ML-r2SCAN predicts that Ca16Mg3Cu21Pd8 (R32) has an estimated energy band gap of 0.00 eV.

ML-r2SCAN+U gives tetragonal SrLi2Mn3MoO8 (No. 84) an estimated energy band gap of 1.13 eV.

ML-r2SCAN gives Au4SnSb3 (Pm-3m) an estimated energy band gap of 0.00 eV.

ML-r2SCAN predicts that rhombohedral Zr2AlN (No. 166) has an estimated energy band gap of 0.00 eV.